Zr5In2Ga4Pd9 (P4/mmm) by ML-DFT (r2SCAN) → unscreened plasma energy (minimum over polarisation directions) 2.34 eV
Ca4Cu3Au (Pmm2) by ML-DFT (r2SCAN) → unscreened plasma energy (minimum over polarisation directions) 3.69 eV